# Machine-learning estimates for real and hypothetical materials (not first-principles results)

Calculations on CoPt(101) on a GeSb2Te4(0001) substrate with ML-r2SCAN+rVV10 with HSE06 band edges (remark: this method failed a lab check) yield an Ec − EF at the interface of -0.05 eV.
With ML-r2SCAN+rVV10, we obtain for C0.88Co0.12 glass (mass density 3.203 g cm⁻³) (remark: a learned potential made the glass) a Young's modulus (Y) of 643 GPa.
Calculations on Mg3PdPtAu in P4/mmm with ML-r2SCAN yield an estimated bandgap of 0.00 eV.
With ML-r2SCAN, we obtain for Ba7GaAg4 in Cm a ħω_p of 1.57 eV.
With ML-r2SCAN+rVV10 with HSE06 band edges, we obtain for ZrGeO4(001) on top of tetragonal BaTiO3(100) a VBM of ZrGeO4 relative to BaTiO3 of -1.25 eV.
Calculations on PbW(PO4)2 in C2/c with ML-r2SCAN yield a high-frequency dielectric constant of 3.73.
Calculations on Ta12O29(SeO4) in C2 with ML-r2SCAN yield a hole eff. mass of 6.6 m_e.
Calculations on silicon titanium magnesium oxynitride glass (Ti/(Si+Ti+Mg) = 0.42, Mg/(Si+Ti+Mg) = 0.14, N/(N+O) = 0.35) with ML-r2SCAN (remark: a learned potential made the glass) yield an energy of formation per atom of -2.25 eV/atom.
With ML-r2SCAN, we obtain for RaH2 in Pnma a high-frequency dielectric constant of 3.99.
Calculations on S0.51As0.25Ge0.24 glass with ML-r2SCAN+rVV10 (remark: a learned potential made the glass) yield a ΔE_form of -0.16 eV/atom.
With ML-r2SCAN, we obtain for the (112) surface plane of MgCr2Zn4 in I4/mmm a γ_surf of 1.36 J/m2.
Calculations on CoPdP in P4/nmm with ML-r2SCAN yield a ħω_p of 2.53 eV.
Calculations on silicon yttrium titanium oxynitride glass (Y/(Si+Y+Ti) = 0.17, Ti/(Si+Y+Ti) = 0.11, N/(N+O) = 0.22) with ML-r2SCAN (remark: a learned potential made the glass) yield an energy of formation per atom of -2.62 eV/atom.
Calculations on substitutional zirconium on the lanthanum site in LaCuOSe in P4/nmm with ML-HSE06 (remark: further charges may be stable) yield a (0/+1) CTL above the VBM of 1.63 eV.
With ML-r2SCAN with HSE06's shift, we obtain for amorphous Al83La11B6 oxynitride with 42% N (remark: a learned potential made the glass; this method failed a lab check) an estimated optical band gap Eg from the Tauc plot of 4.63 eV.
With ML-r2SCAN, we obtain for a neutral Pd vacancy in Pd2AgGa2 in P4/mbm (Pd-rich) a formation enthalpy of 1.40 eV.